Machine-learning estimates, not calculations

compound; functional; remark; result
zinc tin arsenide (100) (I-42d) grown on indium monosulfide (100) (Pnnm); ML-predicted r2SCAN+rVV10; -; ideal work of separation (W_sep) 0.3 J/m^2
platinum(001) coating on fluorite-structured strontium fluoride (110); ML-predicted r2SCAN+rVV10; this method failed a lab check: a work of adhesion's change between two substrates; separation work 0.6 J/m^2
dinickel germanide (101) (Pnma) grown on LaCuO2(01-12) (R-3m); ML-predicted r2SCAN+rVV10; this method failed a lab check: work of separation; ideal work of separation (W_sep) 1.2 J/m^2
TmAu(100) (Pm-3m) grown on LaMg(110) (Pm-3m); ML-predicted r2SCAN+rVV10; -; ideal work of separation (W_sep) 2.3 J/m^2
tantalum monoboride (010) (Cmcm) grown on ruthenium dioxide (110) (P42/mnm); ML-predicted r2SCAN+rVV10; -; ideal work of separation (W_sep) 5.2 J/m^2
Mg3NF3(100) (Pm-3m) grown on germanium telluride (100) (Fm-3m); ML-predicted r2SCAN+rVV10; -; ideal work of separation (W_sep) 0.8 J/m^2
neodymium aluminate (0001) (R-3c) grown on scandium niobate (010) (P2/c); ML-predicted r2SCAN+rVV10; -; ideal work of separation (W_sep) 1.8 J/m^2
dicobalt boride (211) (I4/mcm) grown on manganese telluride (10-12) (P63/mmc); ML-predicted r2SCAN+rVV10; this method failed a lab check: work of separation; ideal work of separation (W_sep) 1.7 J/m^2